Estimates for ideal, clean interfaces

* hexagonal Mg (10-11) covered by tetragonal MoO2 (001): estimated r²SCAN+rVV10 separation work 2.3 J/m^2
* P6222 NbGe2(0001) on Ima2 Ba2In2O5(100): estimated r²SCAN+rVV10 (remark: this method failed a lab check: work of separation) separation work 2.2 J/m^2
* cubic Rh2P (110) covered by cubic Nb3Te (110): estimated r²SCAN+rVV10 separation work 4.5 J/m^2
* cubic ZnTe (110) covered by orthorhombic MoGe2 (001): estimated r²SCAN+rVV10 (remark: this method failed a lab check: work of separation) separation work 1.5 J/m^2
* orthorhombic Cu3Sn (001) covered by cubic VTc (110): estimated r²SCAN+rVV10 separation work 3.3 J/m^2
* Fm-3m Co2FeAl(100) on P4/mmm BaNb4O6(100): estimated r²SCAN+rVV10 separation work 4.7 J/m^2
* P4/mbm Mo3B2(100) on I41/amd YSi2(001): estimated r²SCAN+rVV10 separation work 3.9 J/m^2
* cubic Ag (110) covered by cubic ThGe (100): estimated r²SCAN+rVV10 separation work 2 J/m^2